Machine-learning estimates, not calculations

Compound & Method & Remark & Interfacial work of separation [J/m^2] \\
\hline
interface between RuAl(110) and HfGeO₄(112) (scheelite type) & surrogate r²SCAN+rVV10 & this method failed a lab check: a work of adhesion's change between two substrates & 2.23 \\